Machine-learning estimates, not calculations

Within surrogate r2SCAN+rVV10, the ZrRu(100) [Pm-3m]/MgO(100) [Fm-3m] interface (remark: this method failed a lab check: work of separation) is found to have a work of separation W_sep of 1.37 J m-2.

Within surrogate r2SCAN+rVV10, a film of Li(110) on ZrO2-terminated BaZrO3(001) (cubic perovskite structure) (remark: this method failed a lab check: a work of adhesion's change between two substrates) is found to have a work of separation W_sep of 1.06 J m-2.

the MgAg(110) [Pm-3m]/SrMg(110) [Pm-3m] interface was studied in surrogate r2SCAN+rVV10, where its work of separation W_sep equals 1.45 J m-2.

the SrGa4(101) [I4/mmm]/PtSn(10-10) [P63/mmc] interface was studied in surrogate r2SCAN+rVV10, where its work of separation W_sep equals 1.69 J m-2.

Within surrogate r2SCAN+rVV10, the Tc(0001) [P63/mmc]/Pt3Ge(101) [I4/mcm] interface is found to have a work of separation W_sep of 4.59 J m-2.

the YH2(111) [Fm-3m]/Cu2HgSiS4(010) [Pmn21] interface was studied in surrogate r2SCAN+rVV10 (remark: this method failed a lab check: work of separation), where its work of separation W_sep equals 1.42 J m-2.

P63/mmc V2GaC(0001) on I4/mcm Zr2Ni(211) was studied in surrogate r2SCAN+rVV10, where its work of separation W_sep equals 4.19 J m-2.

Pmmn Cu3Ge(100) on Pm-3m RuAl(110) was studied in surrogate r2SCAN+rVV10, where its work of separation W_sep equals 3.37 J m-2.